Machine-learning estimates, not calculations

| compound | theory | remark | work of separation [J m⁻²] |
|---|---|---|---|
| Cmcm Pd3Te2(010) on F-43m ZnS(110) | surrogate r²SCAN+rVV10 | this method failed a lab check: work of separation | 0.66 |
| Zn (0001) coating on YSi (111) | surrogate r²SCAN+rVV10 | this method has passed no lab check, and failed one on pairs that react | 1.59 |
| β′-NbRu (111) on top of tetragonal PrOI (001) | surrogate r²SCAN+rVV10 | this method failed a lab check: work of separation | 0.77 |
| Fd-3m ZnRh2O4(100) on P4/nmm PbClF(001) | surrogate r²SCAN+rVV10 | - | 1.06 |
| tetragonal Co₂B (101) on top of tetragonal BaTiO₃ (100) | surrogate r²SCAN+rVV10 | this method failed a lab check: work of separation | 1.81 |
| hexagonal WN (101̄0) on top of L12 Ni₃Si (110) | surrogate r²SCAN+rVV10 | - | 3.16 |
| fcc Al (100) on top of perovskite CaSnO₃ (010) | surrogate r²SCAN+rVV10 | this method failed a lab check: work of separation | 2.51 |
| β′-TaRu (101) on top of hexagonal BeO (101̄0) | surrogate r²SCAN+rVV10 | this method failed a lab check: work of separation | 1.58 |
| hexagonal ZrNi₃ (101̄0) on top of antiperovskite Ti₃InN (100) | surrogate r²SCAN+rVV10 | - | 4.07 |
| Pm-3m Ti3AlN(100) on I-4 Zr3Te(100) | surrogate r²SCAN+rVV10 | - | 2.96 |
| cubic ScPtSb (110) on top of spinel MgSc₂S₄ (110) | surrogate r²SCAN+rVV10 | - | 0.94 |
| P6/mmm FeSn(10-10) on Cmc21 BaMgF4(010) | surrogate r²SCAN+rVV10 | this method failed a lab check: work of separation | 0.26 |